Surrogate-model predictions

{"compound": "KErTe2(0001) [R-3m]/ZnS(111)A [F-43m] junction", "method": "estimated r2SCAN+rVV10", "work of separation W_sep [J m-2]": 0.3}
{"compound": "Co2B(110) [I4/mcm]/Pd(111) [Fm-3m] junction", "method": "estimated r2SCAN+rVV10", "work of separation W_sep [J m-2]": 4.2}
{"compound": "Fe(110) [Im-3m]/PdAs2(110) [Pa-3] junction", "method": "estimated r2SCAN+rVV10", "work of separation W_sep [J m-2]": 2.8}
{"compound": "Fm-3m YH2(111) on Pm-3m Cu3Au(100)", "method": "estimated r2SCAN+rVV10", "work of separation W_sep [J m-2]": 2.1}
{"compound": "RuAs2(010) [Pnnm]/K3Sb(0001) [P6_3/mmc] junction", "method": "estimated r2SCAN+rVV10", "work of separation W_sep [J m-2]": 0.7}
{"compound": "Sr3V2O8(0001) [R-3m]/CdO(100) [Fm-3m] junction", "method": "estimated r2SCAN+rVV10", "work of separation W_sep [J m-2]": 0.7}
{"compound": "Ti2N(110) [P4_2/mnm]/CaPtF6(01-12) [R-3] junction", "method": "estimated r2SCAN+rVV10", "remark": "this method failed a lab check: work of separation", "work of separation W_sep [J m-2]": 5.8}
{"compound": "BaTiO3(100) [P4mm]/Ba2SnO4(001) [I4/mmm] junction", "method": "estimated r2SCAN+rVV10", "work of separation W_sep [J m-2]": 2.8}
{"compound": "CoGa(110) [Pm-3m]/Sb2Se3(101) [Pnma] junction", "method": "estimated r2SCAN+rVV10", "remark": "this method failed a lab check: work of separation", "work of separation W_sep [J m-2]": 0.6}
{"compound": "InTe(111) [Fm-3m]/LaRu2(100) [Fd-3m] junction", "method": "estimated r2SCAN+rVV10", "work of separation W_sep [J m-2]": 2.3}
{"compound": "RbYS2(0001) [R-3m]/Ga2Te5(100) [I4/m] junction", "method": "estimated r2SCAN+rVV10", "work of separation W_sep [J m-2]": 0.3}
{"compound": "Be(10-11) [P6_3/mmc]/Hf5Si3(0001) [P6_3/mcm] junction", "method": "estimated r2SCAN+rVV10", "work of separation W_sep [J m-2]": 3.2}
{"compound": "Mo2GaC(10-10) [P6_3/mmc]/LaRu2(110) [Fd-3m] junction", "method": "estimated r2SCAN+rVV10", "work of separation W_sep [J m-2]": 3.1}
{"compound": "TaMoN(001) [P4/nmm]/Nb2GaC(0001) [P6_3/mmc] junction", "method": "estimated r2SCAN+rVV10", "work of separation W_sep [J m-2]": 3.2}
{"compound": "Au(111) [Fm-3m]/PbF4(001) [I4/mmm] junction", "method": "estimated r2SCAN+rVV10", "remark": "this method failed a lab check: work of separation", "work of separation W_sep [J m-2]": 0.8}
{"compound": "IrGe4(10-11) [P3_121]/ZnF2(100) [P4_2/mnm] junction", "method": "estimated r2SCAN+rVV10", "remark": "this method failed a lab check: work of separation", "work of separation W_sep [J m-2]": 0.5}